{"compound": "amorphous Ge12Sb33Te55", "method": "ML-r²SCAN+rVV10", "remark": "a learned potential made the glass", "average nearest-neighbor bond length [Å]": 2.849}
{"compound": "amorphous silicon-tellurium-selenium (32 at.% Si, 27 at.% Te and 41 at.% Se)", "method": "ML-r²SCAN+rVV10", "remark": "a learned potential made the glass", "CN_avg": 2.6}
{"compound": "Ti₆P₅", "space_group": "C2/m, #12", "method": "ML-r2SCAN", "lowest volume plasmon energy Ep [eV]": 19.8}
{"compound": "Pm-3m Ti3AlC(100) on Pm-3m CsPbCl3(100)", "method": "ML-r²SCAN+rVV10", "interface dipole [eV]": 0.39}